Values estimated by a neural network for materials that may not exist (not first-principles results):

We ran ML-r2SCAN + SOC on rhombohedral TaTiInSe6 (#146) and found that its SOC-induced spin-splitting parameter α (conduction band) is 0.2338 eV Å.
When orthorhombic thorium ditelluride (#62) is calculated with ML-HSE06, the birefringence is 0.073.
We ran ML-r2SCAN+rVV10 shifted to the HSE06 gap on triclinic C16H8Br2F4Rb2 (#2) and found that its absorption threshold for vertical transitions at α = 10 μm⁻¹ is 4.71 eV.
When As vacancy in ZnSnAs2 (I-42d) (in the growth that favours it most) is calculated with ML-r2SCAN with HSE06 band edges (remark: further charges may be stable), the formation energy at the VBM for charge state -1 is 1.99 eV.
We ran ML-r2SCAN+U on trigonal MoRaAtF6 (#149) and found that its n-type DOS effective mass is 3.6 m₀.
When orthorhombic strontium lutetium oxide (#62) (T/K = 300) is calculated with ML-r2SCAN, the κL,c is 4.5 W/mK.
We ran ML-r2SCAN+U on rhombohedral Ta3WAs6O24 (#146) and found that its conduction-band effective mass along c is 2.9 m₀.
We ran ML-r2SCAN on monoclinic PuCe2Mg3N6 (#12) and found that its D_calc is 6.93 g/cm³.
When the (010) surface of FeP2 (Pnnm) is calculated with ML-r2SCAN, the scalar surface stress ½ Tr f (positive if tensile) is 1.14 N/m.
When Zr3Al2Gd (P4132) is calculated with ML-r2SCAN, the mass-specific isochoric heat capacity at 298 K is 0.288 J/(g K).
We ran ML-r2SCAN+rVV10 on Ba2CaMgN (P4/mmm) and found that its reflectance at a wavelength of 450 nm is 35.1 %.
We ran ML-r2SCAN + SOC on cubic GaCoLa2O6 (#225) and found that its electronic band gap at the r2SCAN+SOC level is 1.63 eV.